Neural-network predictions for known or invented materials (not calculations)

When triclinic La3ScO6 in #1 is calculated with ML-r²SCAN+rVV10, the modulus of rigidity (G) is 48.4 GPa.
When tetragonal ordered Hf0.8Ti0.2Si in #87 is calculated with ML-r2SCAN meta-GGA, the modulus of rigidity (G) is 88 GPa.
When CrP4O12 in P-1 is calculated with ML-r²SCAN+U, the modulus of rigidity (G) is 28.9 GPa.
When monoclinic Bi2Ge2O7 in #14 is calculated with ML-r2SCAN meta-GGA, the modulus of rigidity (G) is 29.4 GPa.
When hexagonal NbV3Zn2N3 in #173 is calculated with ML-r2SCAN meta-GGA, the modulus of rigidity (G) is 108 GPa.
We ran ML-r2SCAN meta-GGA on LaCrPd in Pnma and found that its modulus of rigidity (G) is 22.9 GPa.
We ran ML-r2SCAN meta-GGA on tetragonal ZnAl2Si in #123 and found that its modulus of rigidity (G) is 23.0 GPa.
When cubic CdMnIn4O8 in #216 is calculated with ML-r²SCAN+U, the modulus of rigidity (G) is 50 GPa.
We ran ML-r²SCAN+rVV10 on rhombohedral CsGdS2 in #166 and found that its modulus of rigidity (G) is 28.0 GPa.
We ran ML-DFT (PBEsol) on orthorhombic Ti2NbPo3 in #62 and found that its modulus of rigidity (G) is 24.1 GPa.
When orthorhombic Tl2BiTe3 in #71 is calculated with ML-r²SCAN+rVV10, the modulus of rigidity (G) is 15.2 GPa.
We ran ML-r2SCAN meta-GGA on jimboite (Mn3(BO3)2) and found that its modulus of rigidity (G) is 52 GPa.
We ran ML-r2SCAN meta-GGA on cubic PdPtCuZn in #216 and found that its modulus of rigidity (G) is 59 GPa.
When monoclinic Ba2AsO(PO4)2F in #4 is calculated with ML-r2SCAN meta-GGA, the modulus of rigidity (G) is 22.1 GPa.
When monoclinic Cu2LiO2 in #15 is calculated with ML-r²SCAN+U, the modulus of rigidity (G) is 34.0 GPa.
We ran ML-r²SCAN+rVV10 on orthorhombic La4Ce8Ge9Te3 in #44 and found that its modulus of rigidity (G) is 35.9 GPa.
We ran ML-r²SCAN+U on tetragonal Mg2MnNi3F12 in #122 and found that its modulus of rigidity (G) is 40.9 GPa.
We ran ML-r2SCAN meta-GGA on tetragonal HfTi2Cu3Ge3Ir3 in #119 and found that its modulus of rigidity (G) is 61 GPa.
When orthorhombic Li6In2Si3Ni6Au in #47 is calculated with ML-r2SCAN meta-GGA, the modulus of rigidity (G) is 46.2 GPa.
When trigonal In2Ba2Se5 in #164 is calculated with ML-r²SCAN+rVV10, the modulus of rigidity (G) is 13.2 GPa.
When orthorhombic Zr3BiNi2 in #73 is calculated with ML-r2SCAN meta-GGA, the modulus of rigidity (G) is 42.7 GPa.
When orthorhombic Mg2Nb2Mo3 in #70 is calculated with ML-r²SCAN+rVV10, the modulus of rigidity (G) is 53 GPa.
When tetragonal Ni2RhGa in #119 is calculated with ML-r2SCAN meta-GGA, the modulus of rigidity (G) is 75 GPa.
When tetragonal La5Bi4I in #123 is calculated with ML-r²SCAN+rVV10, the modulus of rigidity (G) is 26.6 GPa.